Estimated by a model fitted to DFT

HfZrO4 (Pc), As on Zr's site next to S on O's site, an ordered alloy by ML-HSE06 (remark: shallow levels aren't counted) => transition level above valence band (+5/+3) 1.5 eV
wurtzite AlN (P6$_3$mc), complex of Mo substituting for Al and an interstitial Cl atom (Mo$_\text{Al}$–Cl$_\text{i}$) by estimated HSE06 (remark: shallow levels aren't counted) => transition level above valence band (+2/+1) 2.15 eV
monoclinic HfO$_2$ (P2$_1$/c), complex of a Hf antisite on the O site and Mo substituting for Hf (HfO–MoHf) by ML-predicted HSE06 (remark: shallow levels aren't counted) => transition level above valence band (0/-1) 4.34 eV
wurtzite ZnO (P63mc), Fe on Zn's site next to interstitial N by ML-HSE06 (remark: shallow levels aren't counted) => transition level above valence band (+1/0) 1.37 eV
anatase TiO$_2$, complex of F substituting for O and Si substituting for Ti (FO–SiTi) by ML-estimated HSE06 (remark: shallow levels aren't counted) => transition level above valence band (+2/+1) 0.56 eV
hafnon (HfSiO$_4$), complex of Y substituting for Hf and Zn substituting for Si (YHf–ZnSi) by surrogate HSE06 (remark: shallow levels aren't counted) => transition level above valence band (-1/-2) 1.71 eV
beta-Ga$_2$O$_3$, complex of Be substituting for Ga and an interstitial Mn atom (Be$_\text{Ga}$–Mn$_\text{i}$) by surrogate HSE06 (remark: shallow levels aren't counted) => transition level above valence band (+1/0) 3.24 eV
zinc-blende InP (F-43m), Al on In's site next to Ba on In's site by ML-estimated HSE06 (remark: shallow levels aren't counted) => transition level above valence band (0/-1) 0.37 eV
diamond-cubic Ge (Fd-3m), complex of substitutional Cl and substitutional Fe (ClGe–FeGe) by ML-HSE06 (remark: shallow levels aren't counted) => transition level above valence band (+3/+2) 0.05 eV
monoclinic ZrO$_2$, complex of Fe substituting for Zr and S substituting for O (FeZr–SO) by ML-estimated HSE06 (remark: shallow levels aren't counted) => transition level above valence band (+5/+4) 0.74 eV
4H-SiC, complex of an interstitial Fe atom and an interstitial O atom (Fe$_\text{i}$–O$_\text{i}$) by estimated HSE06 (remark: shallow levels aren't counted) => transition level above valence band (+2/+1) 0.55 eV
ZB GaAs, complex of Hf substituting for Ga and an interstitial K atom (Hf$_\text{Ga}$–K$_\text{i}$) by ML-estimated HSE06 (remark: shallow levels aren't counted) => transition level above valence band (+2/0) 1.27 eV
alpha-quartz SiO$_2$ (P3$_2$21), complex of an interstitial Na atom and an interstitial vanadium atom by surrogate HSE06 (remark: shallow levels aren't counted) => transition level above valence band (0/-1) 7.59 eV
antiferrodistortive SrTiO$_3$, complex of Fe substituting for Ti and La substituting for Sr (FeTi–LaSr) by surrogate HSE06 (remark: shallow levels aren't counted) => transition level above valence band (+1/0) 0.85 eV
alpha-Al$_2$O$_3$, complex of Si substituting for O and Zn substituting for Al (SiO–ZnAl) by surrogate HSE06 (remark: shallow levels aren't counted) => transition level above valence band (-1/-2) 4.82 eV
2H-WS2 (P63/mmc), Ge on W's site next to N on S's site by ML-estimated HSE06 (remark: shallow levels aren't counted) => transition level above valence band (-1/-2) 0.79 eV
fluorite CeO$_2$, complex of Ba substituting for Ce and C substituting for O (BaCe–CO) by ML-HSE06 (remark: shallow levels aren't counted) => transition level above valence band (-1/-2) 2.76 eV
cubic Sc$_2$O$_3$, complex of Ba substituting for Sc and an interstitial Cu atom (Ba$_\text{Sc}$–Cu$_\text{i}$) by estimated HSE06 (remark: shallow levels aren't counted) => transition level above valence band (0/-2) 5.19 eV
BN (F-43m), Zr on B's site next to interstitial K by ML-HSE06 (remark: shallow levels aren't counted) => transition level above valence band (+1/0) 4.24 eV
Si$_2$N$_2$O (Cmc2$_1$), complex of Sb substituting for Si and an interstitial H atom (Sb$_\text{Si}$–H$_\text{i}$) by ML-HSE06 (remark: shallow levels aren't counted) => transition level above valence band (0/-2) 5.19 eV
hexagonal La2O3 (P-3m1), C on O's site next to Ga on O's site by estimated HSE06 (remark: shallow levels aren't counted) => transition level above valence band (-3/-4) 5.01 eV
bixbyite In$_2$O$_3$ (Ia-3), complex of S substituting for O and Y substituting for In (SO–YIn) by estimated HSE06 (remark: shallow levels aren't counted) => transition level above valence band (+2/0) 1.65 eV
2H-MoS$_2$ (P6$_3$/mmc), complex of Nb substituting for Mo and a missing S atom (NbMo–VS) by ML-HSE06 (remark: shallow levels aren't counted) => transition level above valence band (-1/-2) 1.34 eV
cubic Y$_2$O$_3$ (Ia-3), complex of K substituting for Y and P substituting for Y (KY–PY) by ML-estimated HSE06 (remark: shallow levels aren't counted) => transition level above valence band (+2/0) 0.99 eV
α-quartz GeO$_2$, complex of In substituting for Ge and Y substituting for Ge (InGe–YGe) by estimated HSE06 (remark: shallow levels aren't counted) => transition level above valence band (+1/0) 1.31 eV
diamond (C), complex of substitutional vanadium and an interstitial Fe atom by ML-predicted HSE06 (remark: shallow levels aren't counted) => transition level above valence band (0/-1) 4.42 eV
sphalerite ZnSe, complex of Te substituting for Se and a missing Zn atom (TeSe–VZn) by estimated HSE06 (remark: shallow levels aren't counted) => transition level above valence band (0/-2) 1.06 eV
InGaZnO$_4$ (P2/m), complex of Mg substituting for Ga and an interstitial K atom (Mg$_\text{Ga}$–K$_\text{i}$), ordered alloy by surrogate HSE06 (remark: shallow levels aren't counted) => transition level above valence band (+1/0) 0.07 eV
wurtzite GaN (P6$_3$mc), complex of Cl substituting for N and Sb substituting for Ga (ClN–SbGa) by surrogate HSE06 (remark: shallow levels aren't counted) => transition level above valence band (+1/0) 3.18 eV
rhombohedral LaAlO$_3$ (R-3c), complex of In substituting for La and Zr substituting for Al (InLa–ZrAl) by ML-predicted HSE06 (remark: shallow levels aren't counted) => transition level above valence band (+1/-1) 5.3 eV
diamond cubic Si (Fd-3m), complex of substitutional Pd and an interstitial Na atom (Pd$_\text{Si}$–Na$_\text{i}$) by surrogate HSE06 (remark: shallow levels aren't counted) => transition level above valence band (0/-1) 0.94 eV
sphalerite ZnTe, complex of an interstitial Cu atom and an interstitial O atom (Cu$_\text{i}$–O$_\text{i}$) by surrogate HSE06 (remark: shallow levels aren't counted) => transition level above valence band (+1/-1) 1.96 eV